Estimated by a model fitted to DFT

1. wurtzite ZnO, La on Zn's site next to Si on O's site: ML-estimated HSE06 (remark: shallow levels aren't counted) position of the +2/+1 level above the VBM 0.78 eV
2. wurtzite AlN, vacancy-assisted Te on N sites (with V_N), q = 0: estimated r2SCAN migration barrier 5.18 eV
3. HfO2 in Pca21, Se migration by the interstitial mechanism, polar orthorhombic, charge 0: ML-estimated r2SCAN rate-limiting migration barrier 1.07 eV
4. baddeleyite (ZrO2), C on Zr's site next to a vacancy of O: ML-HSE06 fixed-charge binding energy (q = 0) 1.8 eV
5. c-In2O3, Se substituting for O paired with Te replacing an O atom: ML-HSE06 binding energy (Fermi level at the conduction band's bottom) 0.34 eV
6. CaF2 in Fm-3m, mobile interstitial I in the +1 charge state, fluorite-type: ML-estimated r2SCAN rate-limiting migration barrier 1.14 eV
7. rutile GeO2 in P42/mnm, complex of an Al_Ge substitution and a nickel atom at an interstitial site: surrogate HSE06 binding energy (positive if they attract) (Al_Ge(-1) + Ni_i(0) → Al_Ge–Ni_i(-1)) 0.25 eV
8. θ-Al2O3, complex of Ca substituting for Al and a Cd atom occupying an Al site: ML-HSE06 energy gain upon Ca_Al(-1) + Cd_Al(-1) → Ca_Al–Cd_Al(-2) -0.5 eV
9. 4H-SiC, Mg on Si's site next to interstitial Li: ML-predicted HSE06 binding energy evaluated at mid-gap 1.63 eV
10. InGaZnO4 in P2/m, nearest-neighbor pair of titanium substituting for zinc and a cadmium atom occupying a gallium site, an ordered alloy: estimated HSE06 binding energy (Fermi level at mid-gap) 0.81 eV
11. β-Si3N4, C on the Si sublattice next to Mg occupying one Si site: ML-estimated HSE06 (remark: shallow levels aren't counted) ε(-1/-2) − E_V 1.99 eV
12. YF3 in Pnma, Co migration by the interstitial mechanism, orthorhombic, charge +2: ML-estimated r2SCAN migration barrier 1.62 eV
13. wurtzite GaN, single Cu interstitial as a nearest neighbour of Be at a site normally held by Ga: ML-estimated HSE06 equilibrium binding energy at the valence band's top 1.67 eV
14. germanium, As_Ge substitutional defect and Te at a site normally held by Ge side by side: ML-predicted HSE06 complex binding energy, As_Ge(+1) + Te_Ge(+2) → As_Ge–Te_Ge(+3) -0.86 eV
15. rutile SnO2, Ca on Sn's site next to P on Sn's site: estimated HSE06 binding energy for Ca_Sn(-1) + P_Sn(+1) → Ca_Sn–P_Sn(0) 1.31 eV
16. beta-Ga2O3 in C2/m, I_O-Sn_Ga complex: estimated HSE06 charge-neutral pair binding energy -0.77 eV